ML-r²SCAN+rVV10 predicts that the (10-17) face of rhombohedral Ca₃PdPt₈ (R3m) has a surface energy of 1.75 J/m².

an ML model of a learned potential predicts that amorphous Si48La37Sc15 oxide has a density of 4.22 g/cm³.

ML-r²SCAN+rVV10 gives a dilute W solute in Sb (R-3m) a heat of solution from its element of 3.23 eV.

ML-r²SCAN+rVV10 gives TaNi₃(100) on top of AgGaSe₂(101) (remark: this method failed a lab check) a work of separation of 2.05 J/m².

ML-r²SCAN gives tetragonal La₂Sr₄GaGe₃ (I-4) a bulk modulus of 36.5 GPa.

ML-r²SCAN gives tetragonal AgZn₂GaS₄ (I-42m) a mean linear thermal expansion at 300 K of 7.5 ppm/K.

ML-r²SCAN gives monoclinic Sc₅Rh₂O₁₂ (C2/m) a bulk modulus of 188 GPa.

ML-r²SCAN predicts that trigonal Ho₂ScN₃ (P-3m1) has a mean lattice thermal conductivity with one isotope of each element at 300 K by the Boltzmann equation in r2SCAN of 12.6 W/(m K).

ML-PBEsol gives monoclinic La₂CoSi₂ (C2/m) a shear modulus of 37.3 GPa.

ML-r²SCAN with HSE06 band edges gives ScCu2Ga on InAlAs2(110) (remark: this method failed a lab check) an electron barrier of 0.27 eV.

ML-r²SCAN+rVV10 gives amorphous Si50Al28Ca22 oxide (remark: a learned potential made the glass) a Young's modulus of 78 GPa.

ML-r²SCAN predicts that the interface between HfAl₃ and BAs(001) has an interface energy of 1.17 J/m².

ML-r²SCAN predicts that the interface between Sc₃RuC₄ and InAlAs₂(110) has an interface energy of 0.01 J/m².

ML-r²SCAN predicts that hexagonal BaPt₄In₆ (P-6m2) has an energy of formation of -0.70 eV per atom.

ML-r²SCAN+rVV10 gives triclinic SrC₄O₄·3H₂O (P-1) a predicted band gap of 3.30 eV.

ML-r²SCAN predicts that triclinic Mg₂In₃Sn₂ (P-1) has an energy of formation of -0.02 eV per atom.